Machine-learning estimates, not calculations

Task: estimate the ML-r2SCAN+rVV10 result for a TaN (11$\bar{2}$0) [P$\bar{6}$2m]/cubic HfRu (100) stack.
Answer: work of separation W$_{sep}$ 4.63 J m-2

Task: estimate the ML-r2SCAN+rVV10 result for a fcc Cu (110)/orthorhombic Sr$_2$Si (100) stack (remark: this method failed a lab check: work of separation).
Answer: work of separation W$_{sep}$ 1.84 J m-2

Task: estimate the ML-r2SCAN+rVV10 result for a B$_{27}$-TiB (210)/cubic NbN (100) stack.
Answer: work of separation W$_{sep}$ 4.06 J m-2

Q: What does ML-r2SCAN+rVV10 give for a cubic ScSb (100)/monoclinic HfO$_2$ (10$\bar{1}$) stack (remark: this method failed a lab check: work of separation)?
A: The work of separation W$_{sep}$ is 1.05 J m-2.

Task: estimate the ML-r2SCAN+rVV10 result for I-42d MgGeP2(110) on Cmm2 V2MoO8(010).
Answer: work of separation W$_{sep}$ 1.25 J m-2

Q: What does ML-r2SCAN+rVV10 give for a B$_{27}$-TiB (101)/SiO$_2$ (101) [I$\bar{4}$2d] stack (remark: this method failed a lab check: work of separation)?
A: The work of separation W$_{sep}$ is 3.04 J m-2.

Q: What does ML-r2SCAN+rVV10 give for a hexagonal Sc$_5$Ge$_3$ (0001)/cubic K$_2$PdCl$_6$ (111) stack (remark: this method failed a lab check: work of separation)?
A: The work of separation W$_{sep}$ is 2.85 J m-2.

Task: estimate the ML-r2SCAN+rVV10 result for Fm-3m ScB12(100) on P63/m Nb3Te4(10-10).
Answer: work of separation W$_{sep}$ 1.43 J m-2